Machine-learning estimates, not calculations

We ran ML-predicted HSE on a pair made of the oxygen self-interstitial and indium at the hafnium position in monoclinic HfO2 [P21/c] (remark: shallow levels aren't counted) and found that its transition level above valence band (+2/+1) is 0.34 eV.